At the ML model of a dielectric-dependent hybrid+SOC level, the PbHfO3/SrHf0.75Ti0.25O3 heterojunction, strained to KTaO3 (001) (remark: this method failed a lab check) shows a valence band step from SrHf0.75Ti0.25O3 to PbHfO3 of 1.1 eV.

According to an ML model of a dielectric-dependent hybrid+SOC, the β-Al0.5In0.5GaO3/β-Al0.75In0.25GaO3 heterojunction, strained to β-Al1.5In0.25Ga0.25O3 (010) (remark: this method failed a lab check) has a valence band step from β-Al0.75In0.25GaO3 to β-Al0.5In0.5GaO3 of 0.2 eV.

At the ML model of a dielectric-dependent hybrid+SOC level, the Ba0.5Sr0.5Hf0.5Sn0.5O3/YInO3 heterojunction, strained to NaTaO3 (001) (remark: this method failed a lab check) shows a valence band step from YInO3 to Ba0.5Sr0.5Hf0.5Sn0.5O3 of -0.8 eV.

At the ML model of a dielectric-dependent hybrid+SOC level, the NaTa0.25Nb0.75O3/K0.5Na0.5Ta0.5Nb0.5O3 heterojunction, strained to K0.5Na0.5NbO3 (001) (remark: this method failed a lab check) shows a valence band step from K0.5Na0.5Ta0.5Nb0.5O3 to NaTa0.25Nb0.75O3 of 0.0 eV.

According to an ML model of a dielectric-dependent hybrid+SOC, the La0.5Y0.5Al0.5In0.5O3/SrHf0.25Ti0.75O3 heterojunction, strained to AgSbO3 (001) (remark: this method failed a lab check) has a valence band step from SrHf0.25Ti0.75O3 to La0.5Y0.5Al0.5In0.5O3 of -0.2 eV.

According to an ML model of a dielectric-dependent hybrid+SOC, the KTaO3/NaTa0.5Sb0.5O3 heterojunction, strained to SrTiO3 (001) (remark: this method failed a lab check) has a valence band step from NaTa0.5Sb0.5O3 to KTaO3 of 0.4 eV.

At the ML model of a dielectric-dependent hybrid+SOC level, the Ba0.5Sr0.5Ti0.5Ge0.5O3/K0.5Na0.5SbO3 heterojunction, strained to SrTiO3 (001) (remark: this method failed a lab check) shows a valence band step from K0.5Na0.5SbO3 to Ba0.5Sr0.5Ti0.5Ge0.5O3 of 0.8 eV.

At the ML model of a dielectric-dependent hybrid+SOC level, the Ba0.5Sr0.5HfO3/Ba0.5Pb0.5TiO3 heterojunction, strained to SrHfO3 (001) (remark: this method failed a lab check) shows a valence band step from Ba0.5Pb0.5TiO3 to Ba0.5Sr0.5HfO3 of -1.2 eV.